A fitted model's guesses for possibly hypothetical materials (not simulated directly)

O₁₇S₈Si₂Y₆Zr₆ in Cm
functional: ML-DFT-HSE06
predicted VBM–CBM gap: 2.98 eV

glassy Ta₂O₅-La₂O₃-Bi₂O₃-ZnO (molar ratio 46.8:18.3:18.3:16.5)
functional: ML-r2SCAN+rVV10
remark: a learned potential made the glass
mass density (ρ): 7.73 g/cm³

GaSb–In₀.₂₅Al₀.₇₅As₀.₆₂₅Sb₀.₃₇₅ heterointerface on InAs(001)
functional: ML-HSE06 + spin-orbit coupling
remark: this method failed a lab check
valence band offset E_v(first layer) − E_v(second layer): 0.57 eV

hexagonal TaS₂(0001)/cubic GaSb(110), coincidence cell 3
functional: ML-r2SCAN+rVV10 with HSE06 band edges
remark: this method failed a lab check
barrier height Φ_Bn: 0.66 eV

amorphous W55Ba45 oxide
functional: ML-r2SCAN+rVV10
remark: a learned potential made the glass
formation energy relative to the pure elements: -2.74 eV/atom

Ge₁₀Hf₃Sn₅Zr₁₂ in P-31m
functional: ML-DFT-r2SCAN
heat of formation: -0.74 eV/atom

glassy Se₇₀Si₃₀
functional: an ML model of a learned potential
mass density (ρ): 3.08 g/cm³

CuInO₃(11-20) slab in R3m
functional: ML-DFT-r2SCAN
surface formation energy: 0.95 J/m^2

amorphous C33Si27H40 at 2.175 g/cm³
functional: ML-r2SCAN+rVV10
remark: a learned potential made the glass
formation energy relative to the pure elements: 0.00 eV/atom

SrMoO₃(110) (cubic perovskite type)/Ru(0001) interface
functional: ML-r2SCAN+rVV10
remark: this method failed a lab check
work of separation W_sep: 2.40 J/m^2

LiCaAu2 in Pnma, (001) surface
functional: ML-DFT-r2SCAN
surface formation energy: 0.74 J/m^2

Ag₂In₂Se₃Te in C2, Sn_In defect
functional: ML-DD-RSH-CAM
remark: further charges may be stable
donor level (0/+) above E_v: 1.21 eV

CTe₃Zr₅ in C2/m
functional: ML-DFT-r2SCAN
predicted VBM–CBM gap: 0.00 eV

Cl₆Fr₂GdK(110) slab in Fm-3m
functional: ML-r2SCAN+rVV10
surface formation energy: 0.29 J/m^2

glassy Hf₀.₅₆B₀.₃₆Zr₀.₀₈O₁.₀₅N₀.₅₂
functional: ML-r2SCAN with HSE06's shift
remark: a learned potential made the glass; this method failed a lab check
predicted E_Tauc: 3.85 eV

Ba₂O₇V₂(001) slab in C2
functional: ML-r2SCAN+rVV10
ionization potential: 6.13 eV

KNiO₄P in C2/m
functional: ML-r2SCAN+rVV10
bulk elastic modulus: 64 GPa

Lu₂O₆Se in P321
functional: ML-r2SCANh
remark: without LO-TO splitting
highest phonon wavenumber at q = 0 (without LO–TO splitting): 777 cm^-1

Pu9Th3N16 in P1, (01-1) surface, from the bulk band edges
functional: ML-DFT-r2SCAN
ionization potential: 3.39 eV

MAX-phase Ti₂AlN(0001)/cubic RuS₂(100)
functional: ML-r2SCAN+rVV10 with HSE06 band edges
remark: this method failed a lab check
barrier height Φ_Bn: 0.11 eV

AlF₅Zn in C2/c, Fᵢ defect
functional: ML-DFT-HSE06
remark: further charges may be stable
donor level (0/+) above E_v: 0.55 eV

Cd₃HgTe₄ in P-43m, Li_Hg defect
functional: ML-r2SCAN+rVV10 with HSE06 band edges
remark: further charges may be stable
acceptor level (-/0) above E_v: 0.04 eV

HfAl in Imma, (101) surface
functional: ML-r2SCAN+rVV10
work function: 4.30 eV

tetragonal WO₃(001) deposited on tetragonal TeO₂(110), coincidence cell 4
functional: ML-r2SCAN+rVV10 with HSE06 band edges
valence band offset E_v(film) − E_v(substrate): -1.55 eV